## Zr5Te4 on GaN(10-10)
ML-r2SCAN with HSE06 band edges results
remark: this method failed a lab check
electron injection barrier: 0.66 eV

## interface between Ta3Sb and In2AsP(001)
ML-r2SCAN with HSE06 band edges results
remark: this method failed a lab check
electron injection barrier: 0.05 eV

## interface between TiTe and AlN(000-1)
ML-r2SCAN with HSE06 band edges results
remark: this method failed a lab check
electron injection barrier: 1.80 eV

## interface between LuSi and InGaAs2(110)
ML-r2SCAN with HSE06 band edges results
remark: this method failed a lab check
electron injection barrier: -0.20 eV

## MoNi4 on F-terminated diamond(111)
ML-r2SCAN with HSE06 band edges results
remark: this method failed a lab check
electron injection barrier: 0.90 eV

## Fe2B on AlGaN2(0001)
ML-r2SCAN with HSE06 band edges results
remark: this method failed a lab check
electron injection barrier: 1.86 eV

## interface between AuZn and Si(110)
ML-r2SCAN with HSE06 band edges results
remark: this method failed a lab check
electron injection barrier: 0.75 eV

## interface between TiAl2 and GaAs(100)
ML-r2SCAN with HSE06 band edges results
remark: this method failed a lab check
electron injection barrier: 0.44 eV

## PdSn3 on ZnSe(110)
ML-r2SCAN with HSE06 band edges results
remark: this method failed a lab check
electron injection barrier: 0.98 eV

## interface between Gd3Si5 and ZnO(000-1)
ML-r2SCAN with HSE06 band edges results
remark: this method failed a lab check; 4f levels left out
electron injection barrier: -0.20 eV

## interface between VB and AlAs(001)
ML-r2SCAN with HSE06 band edges results
remark: this method failed a lab check
electron injection barrier: 0.88 eV

## TiZn3 on AlGaSb2(110)
ML-r2SCAN with HSE06 band edges results
remark: this method failed a lab check
electron injection barrier: 0.43 eV

## interface between OsB2 and diamond(110)
ML-r2SCAN with HSE06 band edges results
remark: this method failed a lab check
electron injection barrier: 4.54 eV

## interface between LaPd5 and InAlAs2(001)
ML-r2SCAN with HSE06 band edges results
remark: this method failed a lab check
electron injection barrier: 0.53 eV

## Ti3Pd5 on ZnS(001)
ML-r2SCAN with HSE06 band edges results
remark: this method failed a lab check
electron injection barrier: 1.11 eV

## PtTe2 on SiGe(110)
ML-r2SCAN with HSE06 band edges results
remark: this method failed a lab check
electron injection barrier: 0.69 eV

## interface between MgLa and AlGaN2(0001)
ML-r2SCAN with HSE06 band edges results
remark: this method failed a lab check
electron injection barrier: 0.84 eV

## TiOs on ZnTe(110)
ML-r2SCAN with HSE06 band edges results
remark: this method failed a lab check
electron injection barrier: 0.91 eV

## interface between Hf2Si and GaP(100)
ML-r2SCAN with HSE06 band edges results
remark: this method failed a lab check
electron injection barrier: 1.02 eV

## interface between C49-TiSi2 and AlN(0001)
ML-r2SCAN with HSE06 band edges results
remark: this method failed a lab check
electron injection barrier: 2.62 eV

## interface between VPd3 and Si(110)
ML-r2SCAN with HSE06 band edges results
remark: this method failed a lab check
electron injection barrier: 0.63 eV

## interface between MgGa2 and AlGaN2(0001)
ML-r2SCAN with HSE06 band edges results
remark: this method failed a lab check
electron injection barrier: 1.86 eV

## interface between Rh3Te2 and 3C-SiC(110)
ML-r2SCAN with HSE06 band edges results
remark: this method failed a lab check
electron injection barrier: 0.67 eV

## interface between AuCu3 and Si(111), with Be segregated at the interface
ML-r2SCAN with HSE06 band edges results
remark: this method failed a lab check
electron injection barrier: 0.69 eV

## ScNi2Ga on GaN(10-10)
ML-r2SCAN with HSE06 band edges results
remark: this method failed a lab check
electron injection barrier: 0.81 eV

## ErGa3 on ZnS(001)
ML-r2SCAN with HSE06 band edges results
remark: this method failed a lab check; 4f levels left out
electron injection barrier: 0.80 eV

## interface between Sc5Si3 and diamond(100)
ML-r2SCAN with HSE06 band edges results
remark: this method failed a lab check
electron injection barrier: 3.96 eV

## interface between Al and diamond(110)
ML-r2SCAN with HSE06 band edges results
remark: this method failed a lab check
electron injection barrier: 4.43 eV

## interface between MgIr2 and Ge(100)
ML-r2SCAN with HSE06 band edges results
remark: this method failed a lab check
electron injection barrier: 0.54 eV

## GdB6 on AlN(0001)
ML-r2SCAN with HSE06 band edges results
remark: this method failed a lab check; 4f levels left out
electron injection barrier: 1.78 eV

## HfGa2 on Cd2SeTe(001)
ML-r2SCAN with HSE06 band edges results
remark: this method failed a lab check
electron injection barrier: 0.00 eV

## NiSb2 on InGaP2(110)
ML-r2SCAN with HSE06 band edges results
remark: this method failed a lab check
electron injection barrier: 0.99 eV